1. AlAsS (Pnma), (100) surface plane, from the bulk band edges: ML-HSE06 IP 5.77 eV
2. Tl2Ca(CN2)2 (P-3m1), (10-12) surface plane, from the bulk band edges: ML-HSE06 IP 5.29 eV
3. SbAs (P213), (210) surface plane, from the bulk band edges: ML-HSE06 IP 4.82 eV
4. InTlP2 (I-42d), (110) surface, from the bulk band edges: ML-HSE06 IP 5.31 eV
5. BaCuScSe3 (P-1), (1-21) surface plane, from the bulk band edges: ML-HSE06 IP 4.56 eV
6. SrBiS2F (P4/nmm), (100) surface plane, from the bulk band edges: ML-r2SCAN+rVV10 IP 4.98 eV
7. Rb2ZnGe2O6 (C2221), (011) surface plane, from the bulk band edges: ML-r²SCAN IP 6.18 eV
8. Ga2AlN3 (I-4m2), (112) surface plane, from the bulk band edges: ML-r2SCAN+rVV10 IP 6.16 eV
9. CaCO3·6H2O (C2/c), (11-1) surface plane, from the bulk band edges: ML-r²SCAN IP 6.39 eV
10. SrGa2As2O7 (P-1), (001) surface, from the bulk band edges: ML-r²SCAN IP 5.63 eV
11. HgAl4As4S (R3m), (11-20) surface plane, from the bulk band edges: ML-r²SCAN IP 5.55 eV
12. Hf2SiO6 (P312), (0001) surface plane, from the bulk band edges: ML-r²SCAN IP 8.36 eV